Estimates for ideal, clean interfaces

* Ti3Ge (101) [I-4]/tungsten diselenide (0001) [P63/mmc] interface: ML-r²SCAN+rVV10 (remark: this method failed a lab check: work of separation) work of separation 0.96 J/m²
* CuZn (110) bonded to osmium dioxide (110): ML-r²SCAN+rVV10 (remark: this method has passed no lab check, and failed one on pairs that react) work of separation 1.95 J/m²
* NbIr (100) [P4/mmm]/hexaindium heptasulfide (100) [P21/m] interface: ML-r²SCAN+rVV10 (remark: this method failed a lab check: work of separation) work of separation 2.8 J/m²
* rhodium monotelluride (10-10) [P63/mmc]/ZrIr3 (110) [Pm-3m] interface: ML-r²SCAN+rVV10 work of separation 2.91 J/m²
* Co2MnGa (110) [Fm-3m]/Co2AlSi2 (11-20) [P-3m1] interface: ML-r²SCAN+rVV10 work of separation 3.93 J/m²
* gold(III) oxide (110) [Fdd2]/RbNdSe2 (0001) [R-3m] interface: ML-r²SCAN+rVV10 work of separation 0.96 J/m²
* Fd-3m C(100) on Pnma GdAlO3(001): ML-r²SCAN+rVV10 work of separation 2.16 J/m²
* copper dialuminide (101) [I4/mcm]/PrCd (100) [Pm-3m] interface: ML-r²SCAN+rVV10 work of separation 2.52 J/m²
* titanium silicon carbide (0001) [P63/mmc]/magnesium hydride (101) [P42/mnm] interface: ML-r²SCAN+rVV10 (remark: this method failed a lab check: work of separation) work of separation 2.74 J/m²
* cobalt aluminide (111) [Pm-3m]/zirconium ditelluride (0001) [P-3m1] interface: ML-r²SCAN+rVV10 work of separation 2.32 J/m²
* calcium selenide (100) [Fm-3m]/Sr3Sn2O7 (100) [Cmcm] interface: ML-r²SCAN+rVV10 work of separation 1.36 J/m²
* I41/amd Zr9S2(101) on Pnma Sn2S3(001): ML-r²SCAN+rVV10 (remark: this method failed a lab check: work of separation) work of separation 3.66 J/m²
* CuAu (110) [P4/mmm]/copper cadmium tin sulfide (103) [I-42m] interface: ML-r²SCAN+rVV10 (remark: this method failed a lab check: work of separation) work of separation 1.21 J/m²
* chromium (110) [Im-3m]/K2PtS2 (011) [Immm] interface: ML-r²SCAN+rVV10 (remark: this method failed a lab check: work of separation) work of separation 1.34 J/m²
* molybdenum (110) bonded to divanadium carbide (110): ML-r²SCAN+rVV10 (remark: this method has passed no lab check, and failed one on pairs that react) work of separation 4.66 J/m²
* tantalum hemicarbide (10-10) [P-3m1]/thulium oxysulfide (0001) [P-3m1] interface: ML-r²SCAN+rVV10 (remark: this method failed a lab check: work of separation) work of separation 2.75 J/m²
* I4/m Nb5Se4(100) on I41md NbP(101): ML-r²SCAN+rVV10 work of separation 1.86 J/m²
* carbon (111) [Fd-3m]/Ba2TiSi2O8 (100) [P4bm] interface: ML-r²SCAN+rVV10 work of separation 1.47 J/m²
* tungsten disilicide (110) [I4/mmm]/V3B2 (110) [P4/mbm] interface: ML-r²SCAN+rVV10 work of separation 5 J/m²
* P6/mmm SrAg5(10-10) on I-42d MgGeP2(001): ML-r²SCAN+rVV10 (remark: this method failed a lab check: work of separation) work of separation 1.71 J/m²
* P6/mmm ThNi2(10-11) on Fm-3m LiBr(100): ML-r²SCAN+rVV10 (remark: this method failed a lab check: work of separation) work of separation 0.56 J/m²
* copper germanide (001) [Pmmn]/lead sulfide (100) [Fm-3m] interface: ML-r²SCAN+rVV10 (remark: this method failed a lab check: work of separation) work of separation 1.2 J/m²
* tungsten monoboride (112) [I41/amd]/AuSn (10-11) [P63/mmc] interface: ML-r²SCAN+rVV10 work of separation 2.03 J/m²
* Cmcm BaZnOS(110) on Pm-3m KZnF3(100): ML-r²SCAN+rVV10 work of separation 1.13 J/m²